Estimated by a model fitted to DFT

At the ML-predicted HSE06 hybrid DFT level, Cl on C's site next to interstitial Cl in 4H-SiC in P63mc (remark: shallow levels aren't counted) shows an acceptor ionization energy (0/1−) of 2.97 eV. At the ML-HSE06 hybrid DFT level, Lu on Si's site next to a vacancy of Si in alpha-quartz SiO2 in P3221 (remark: shallow levels aren't counted) shows a (2−/3−) thermodynamic transition level above the valence band edge of 6.21 eV. According to ML-HSE06 hybrid DFT, In on Ga's site next to a vacancy of Ga in wurtzite GaN in P63mc (remark: shallow levels aren't counted) has a (1−/2−) thermodynamic transition level above the valence band edge of 1.85 eV.